formula  symmetry  system  functional  remark  result
LiZnSb  F-43m  -  ML-DFT-r2SCAN  -  average linear thermal expansion coefficient at 300 K 18.5 ppm/K
Mg2MnTe3  Imm2  -  ML-r2SCAN+rVV10 and HSE06  -  clamped-ion dielectric permittivity ε(∞) 5.29
GaTe₂Yb  I-42d  -  ML-r2SCAN+rVV10  -  formation energy per atom -0.98 eV/atom
InPt₆Sn  Fm-3m  -  ML-r2SCAN+rVV10  -  shear modulus G 76 GPa
(001) H₂O₅Zn₆ surface  I-4m2  -  ML-DFT-r2SCAN  -  ionization potential 5.73 eV
rhombohedral potassium lutetium sulfide (10-14) grown on monoclinic tantalum diantimonide (20-1)  -  -  ML-r2SCAN+rVV10  this method failed a lab check  W_sep 0.48 J m⁻²
In0.9375Al0.0625As0.6875Sb0.3125/InAs on InP(001)  -  -  ML-HSE06+SOC  this method failed a lab check  valence band step from the second layer to the first layer 0.39 eV
(TiO₂)₀.₅₃(SiO₂)₀.₄₇ glass  -  -  an ML model of a learned potential  -  density (d) 3.02 g/cm3
(La₂O₃)₀.₃₆₃(TiO₂)₀.₃₈₇(Al₂O₃)₀.₁₇₇(Nb₂O₅)₀.₀₇₃ glass  -  -  ML-r2SCAN+rVV10  a learned potential made the glass  mass per unit volume 5.10 g/cm3
Cr₂In₂Se  Cm  -  ML-DFT-r2SCAN  -  formation energy per atom -0.18 eV/atom
As₅Cu₁₂  R32  -  ML-DFT-r2SCAN  -  shear modulus G 30.4 GPa
Ag₄AuPt₂  R-3m  -  ML-DFT-r2SCAN  -  estimated energy band gap 0.00 eV
(210) CoO₄SiTl₂ surface  Pna2₁  from the bulk band edges  ML-r2SCAN+U  -  ionization potential 5.32 eV
(SiO₂)₀.₇₉₃(La₂O₃)₀.₀₈(Al₂O₃)₀.₀₆₉(SrO)₀.₀₅₇ glass  -  -  ML-DFT-HSE06  a learned potential made the glass  estimated E_g including tail states 5.71 eV
(150) La₂SeSn surface  Cmcm  -  ML-r2SCAN+rVV10  -  WF 3.05 eV
(001) AuMg₈Pd₂ surface  C2/m  -  ML-DFT-r2SCAN  -  WF 3.44 eV
As₂Se₅Sn₃Ta₃  P6₃/m  -  ML-r2SCAN+rVV10  -  shear modulus G 27.1 GPa
ordered BaTe₀.₇₅S₀.₂₅  P2/c  -  ML-r2SCAN and r2SCAN+rVV10  -  clamped-ion dielectric permittivity ε(∞) 5.16
Pnma LaAsTe(001) on Pnma PbBr2(100)  -  -  ML-r2SCAN+rVV10 with HSE06 band edges  -  valence band step from the substrate to the film 2.52 eV
BaCaK₃N₄P  P2₁/c  -  ML-PBE0  -  estimated energy band gap 2.78 eV
β-AlGaO3/β-In0.5Ga1.5O3 on β-Al0.25Ga1.75O3(010)  -  -  an ML model of a dielectric-dependent hybrid+SOC  this method failed a lab check  valence band step from the second layer to the first layer -0.07 eV
GeOPb  Cmcm  -  ML-DFT-r2SCAN  -  shear modulus G 16.9 GPa
Br₃RbSr  Pm-3m  rubidium vacancy (v(Rb)) diffusion, ion charge: 1, path: the easiest  ML-r2SCAN on a learned potential's paths  -  diffusion energy barrier 0.43 eV
(20-21) In₃Pt₂Y₃ surface  P-62m  -  an ML model of the study of adsorption in HSE06 (starting from r2SCAN's structures)  -  energy of adsorption of CH₃ from the Heyd–Scuseria–Ernzerhof (HSE06) functional 0.33 eV
Eu₂O₈P₂Sr  R-3m  -  ML-DFT-r2SCAN  -  effective mass of electrons 0.70 m_e
BaLaMgN₄P  P3₁21  temperature: 300  ML-DFT-r2SCAN  -  Tr(κ_L)/3 of the isotopically pure material at 300 K (BTE, r2SCAN functional) 4.3 W/m-K
(110) Nb₃PtTa₄ surface  P4/mmm  -  an ML model of the study of adsorption in HSE06+D4 (starting from r2SCAN's structures)  -  adsorption energy E_ads of OH calculated using HSE06 with the D4 dispersion correction -2.21 eV
GdOSbZn  R-3m  -  ML-DFT-r2SCAN  -  estimated energy band gap 0.40 eV
crystalline Ru₃Al/amorphous hafnium oxide, interfacial oxygen 7 nm⁻²  -  -  ML-DFT-r2SCAN  a learned potential made the glass  W_sep (unrelaxed) 2.42 J m⁻²
Cu₃Au (111)–molybdenum disulfide monolayer interface  -  -  ML-r2SCAN+rVV10 with HSE06 band edges  this method failed a lab check  barrier height Φ_Bn 0.50 eV
hafnium nitride (100)–h-BN monolayer interface  -  -  ML-r2SCAN+rVV10  -  W_ad (unrelaxed) 0.54 J m⁻²
Rh₄RuV₃  Amm2  -  ML-DFT-r2SCAN  -  intraband plasma frequency 3.61 eV